Machine-learning estimates, not calculations

## SrSn2As2(0001) [R-3m]/PdCoO2(0001) [R-3m] stack
estimated r²SCAN+rVV10 results
interfacial work of separation: 2.52 J/m^2

## TaN(10-10) [P-6m2]/Ca4As2O(001) [I4/mmm] stack
estimated r²SCAN+rVV10 results
remark: this method failed a lab check: work of separation
interfacial work of separation: 0.88 J/m^2

## TiH2(101) [I4/mmm]/NbRu(110) [P4/mmm] stack
estimated r²SCAN+rVV10 results
interfacial work of separation: 3.37 J/m^2

## YPo(100) [Fm-3m]/TaB(010) [Cmcm] stack
estimated r²SCAN+rVV10 results
interfacial work of separation: 2.48 J/m^2

## P-3m1 Ta2C(0001) on P4/nmm ZrS(001)
estimated r²SCAN+rVV10 results
interfacial work of separation: 2.52 J/m^2

## V3Ge(110) [Pm-3n]/CoSn(0001) [P6/mmm] stack
estimated r²SCAN+rVV10 results
interfacial work of separation: 4.8 J/m^2

## TiAl3(101) [I4/mmm]/Mg(10-11) [P6_3/mmc] stack
estimated r²SCAN+rVV10 results
interfacial work of separation: 2.12 J/m^2

## Pm-3m Ni3Si(100) on P63/m Nb3S4(10-10)
estimated r²SCAN+rVV10 results
interfacial work of separation: 2.4 J/m^2

## Ni3Sn4(001) [C2/m]/NiAl(111) [Pm-3m] stack
estimated r²SCAN+rVV10 results
interfacial work of separation: 2.64 J/m^2

## Pm-3m Pd3Sn(110) on C2/m Gd3BiO3(100)
estimated r²SCAN+rVV10 results
remark: this method failed a lab check: work of separation
interfacial work of separation: 2.23 J/m^2

## HoRh(100) [Pm-3m]/ZrGeO4(001) [I4_1/a] stack
estimated r²SCAN+rVV10 results
remark: this method failed a lab check: work of separation
interfacial work of separation: 3.14 J/m^2

## GaPO4(10-10) [P3_121]/K2Se(111) [Fm-3m] stack
estimated r²SCAN+rVV10 results
interfacial work of separation: 0.48 J/m^2